compound, space group, theory, lowest plasmon excitation energy [eV]
Co2MgSnC, Pmmm, ML-DFT (r2SCAN), 16.4
monoclinic La4SbPtAu2, No. 10, ML-DFT (r2SCAN), 11.5
Zn3PdPt2In3, P-62m, ML-DFT (r2SCAN), 12.7
tetragonal Pt5GaSi (platinum gallium silicide), No. 123, ML-DFT (r2SCAN), 20.8
tetragonal YbHfAl3GaCo2, No. 99, ML-DFT (r2SCAN), 16.3
orthorhombic Ag-Al-Ga compound AgAl6Ga, No. 38, ML-DFT (r2SCAN), 15.2
orthorhombic YNbGe4 (yttrium niobium germanide), No. 38, ML-DFT (r2SCAN), 17.2
monoclinic ordered Ti0.75Zr0.25Si, No. 6, ML-DFT (r2SCAN), 18.6